| compound | space group | system | functional | remark | result |
|---|---|---|---|---|---|
| C14H40N6O16 | P-1 | - | ML-r2SCAN+rVV10 | - | predicted E_g (direct) 3.77 eV |
| C14H18F3NO2S | P2_1 | - | ML-r2SCAN+rVV10 | - | m*_DOS (electrons) 7.6 m₀ |
| AcPO3 | P2_1/c | - | ML-r2SCAN with spin–orbit coupling | - | energy separation of the spin-split valence bands 0.00 meV |
| H28C31N2Cl2O4 | P-1 | - | ML-r2SCAN+rVV10 shifted to the HSE06 gap | - | static index of refraction (electronic only) 1.80 |
| HgCd2Se3 | Cc | H interstitial defect | ML-r2SCAN+rVV10 with HSE06 band edges | further charges may be stable | (+/0) level's depth below the conduction band minimum 0.00 eV |
| GaAl12 | P-1 | - | ML-r2SCAN meta-GGA | - | largest gap in the phonon spectrum 3 cm-1 |
| Al5P3S3 | Pmm2 | - | ML-r2SCAN+rVV10 and r2SCAN | - | maximum squared thickness-shear coupling factor 2.0 % |
| Cu2FeO2(SeO4) | C2/c | - | ML-r2SCAN meta-GGA | - | Young's modulus (Y) 115 GPa |